# A fitted model's guesses (not first-principles results)

We ran ML-r2SCAN+rVV10 with HSE06 band edges on the orthorhombic Rh2S3 (001)/hexagonal BeO (10-10) heterojunction and found that its valence band lineup (Rh2S3 measured from BeO) is 2.58 eV.
We ran ML-r2SCAN+rVV10 with HSE06 band edges on the tetragonal Rb2HgO2 (001)/BiN (100) [Fm-3m] heterojunction and found that its valence band lineup (Rb2HgO2 measured from BiN) is -0.53 eV.
When the hexagonal LaBr3 (10-10)/orthorhombic CsO (011) heterojunction is calculated with ML-r2SCAN+rVV10 with HSE06 band edges, the valence band lineup (LaBr3 measured from CsO) is -3.14 eV.
We ran ML-r2SCAN+rVV10 with HSE06 band edges on the orthorhombic BaGeO3 (001)/hexagonal AlN (11-20) heterojunction and found that its valence band lineup (BaGeO3 measured from AlN) is -1.98 eV.
When R-3c InF3(01-12) on I41/amd YVO4(100) is calculated with ML-r2SCAN+rVV10 with HSE06 band edges, the valence band lineup (InF3 measured from YVO4) is -2.09 eV.
When the ilmenite-type CaSnO3 (01-12)/zircon-type HfSiO4 (100) heterojunction is calculated with ML-r2SCAN+rVV10 with HSE06 band edges, the valence band lineup (CaSnO3 measured from HfSiO4) is 0.28 eV.
When the cubic BAs (110)/cubic Ca3BiN (100) heterojunction, coincidence cell 2 is calculated with ML-r2SCAN+rVV10 with HSE06 band edges, the valence band lineup (BAs measured from Ca3BiN) is -0.92 eV.
When the cubic KZnF3 (100)/rhombohedral IrF3 (11-20) heterojunction is calculated with ML-r2SCAN+rVV10 with HSE06 band edges, the valence band lineup (KZnF3 measured from IrF3) is -2.18 eV.
We ran ML-r2SCAN+rVV10 with HSE06 band edges on the ε-GaSe (0001)/rhombohedral B6As (0001) heterojunction and found that its valence band lineup (GaSe measured from B6As) is 1.68 eV.
When the cubic PbS (100)/tetragonal BiOBr (001) heterojunction is calculated with ML-r2SCAN+rVV10 with HSE06 band edges, the valence band lineup (PbS measured from BiOBr) is 3.30 eV.
When the cubic KTaO3 (100)/orthorhombic TiP2S6 (100) heterojunction is calculated with ML-r2SCAN+rVV10 with HSE06 band edges, the valence band lineup (KTaO3 measured from TiP2S6) is -0.40 eV.
We ran ML-r2SCAN+rVV10 with HSE06 band edges on the cubic La2O3 (110)/orthorhombic MgB7 (011) heterojunction and found that its valence band lineup (La2O3 measured from MgB7) is -2.26 eV.